Estimates for ideal, clean interfaces

formula; functional; remark; work of separation [J/m²]
rhombohedral RhF3 (01-12) on a monoclinic ScTaO4 (010) substrate; surrogate r²SCAN+rVV10; -; 1.64
Fm-3m BaF2(110) on Fd-3m La2Hf2O7(110); surrogate r²SCAN+rVV10; -; 0.69
cubic ScPd3 (100) on a tetragonal ZnP2 (001) substrate; surrogate r²SCAN+rVV10; this method failed a lab check: work of separation; 1.87
tetragonal Mo2B (001) on a tetragonal BaO2 (001) substrate; surrogate r²SCAN+rVV10; this method failed a lab check: work of separation; 5.01
Co (0001)/rutile-structured MgF2 (100) interface; surrogate r²SCAN+rVV10; this method failed a lab check: a work of adhesion's change between two substrates; 0.37
L12 NbIr3 (100) on a rhombohedral InF3 (10-14) substrate; surrogate r²SCAN+rVV10; this method failed a lab check: work of separation; 2.76
tetragonal Ca3BN3 (110) on a cubic MgS (100) substrate; surrogate r²SCAN+rVV10; -; 0.76
hexagonal NbN (10-10) on an orthorhombic MoP2 (111) substrate; surrogate r²SCAN+rVV10; -; 1.34
hexagonal AuSn (10-10) on a monoclinic Nb6C5 (11-1) substrate; surrogate r²SCAN+rVV10; -; 2.42
D03 LaMg3 (100) on a hexagonal Hf5Si3 (10-10) substrate; surrogate r²SCAN+rVV10; -; 2.46
α-MoGe2 (001) on a rhombohedral BaNiF6 (11-20) substrate; surrogate r²SCAN+rVV10; this method failed a lab check: work of separation; 2.6
Ce (001)/wurtzite-structured BeO (10−10) interface; surrogate r²SCAN+rVV10; this method failed a lab check: a work of adhesion's change between two substrates; 0.89
Y (0001)/rock salt-structured TiC (001) interface; surrogate r²SCAN+rVV10; this method has passed no lab check, and failed one on pairs that react; 2.75
cubic Ir (111) on a cubic ZrRh3 (111) substrate; surrogate r²SCAN+rVV10; -; 5.6
rutile IrO2 (101) on a cubic HfRu (110) substrate; surrogate r²SCAN+rVV10; -; 4.6
cubic CsCl (110) on an orthorhombic NaAlF4 (010) substrate; surrogate r²SCAN+rVV10; -; 0.33
MAX-phase Ti2GaN (0001) on an orthorhombic GeSe (100) substrate; surrogate r²SCAN+rVV10; this method failed a lab check: work of separation; 2.84
C2/m CoGe(001) on P63/mmc Mo2GaC(0001); surrogate r²SCAN+rVV10; -; 4.38
cubic FeRh (110) on a tetragonal CoPt (100) substrate; surrogate r²SCAN+rVV10; -; 4.7
hexagonal MoN (10-10) on a B2 YAg (100) substrate; surrogate r²SCAN+rVV10; -; 3.49
hexagonal LaCu2 (0001) on a rhombohedral LaAlO3 (01-12) substrate; surrogate r²SCAN+rVV10; this method failed a lab check: work of separation; 1.23
Pm-3m HfIr3(111) on P-6m2 WC(10-10); surrogate r²SCAN+rVV10; -; 5.11
tetragonal Cu2ZnGeSe4 (101) on a tetragonal CuAlSe2 (101) substrate; surrogate r²SCAN+rVV10; -; 1.2
β-WP2 (111) on a fcc Rh (100) substrate; surrogate r²SCAN+rVV10; -; 4.09
I4/mcm W2B(101) on Pbca ZnAs(001); surrogate r²SCAN+rVV10; this method failed a lab check: work of separation; 2.83
Ni (001)/FeSi-structured CoSi (110) interface; surrogate r²SCAN+rVV10; this method has passed no lab check, and failed one on pairs that react; 4.18
Ni (111)/rhombohedral perovskite-structured LaAlO3 (10−10) interface; surrogate r²SCAN+rVV10; this method failed a lab check: a work of adhesion's change between two substrates; 1.34
tetragonal PdHg (111) on a tetragonal CuGaS2 (101) substrate; surrogate r²SCAN+rVV10; this method failed a lab check: work of separation; 1.16
Fm-3m Ag(111) on I41/amd TbVO4(110); surrogate r²SCAN+rVV10; this method failed a lab check: work of separation; 0.69
orthorhombic Sb2S3 (100) on an antiperovskite K3OI (100) substrate; surrogate r²SCAN+rVV10; -; 0.79
Sn (100)/orthorhombic perovskite-structured NaTaO3 (120) interface; surrogate r²SCAN+rVV10; this method failed a lab check: a work of adhesion's change between two substrates; 0.45
Fm-3m RbCl(100) on R-3m YOF(01-12); surrogate r²SCAN+rVV10; -; 0.33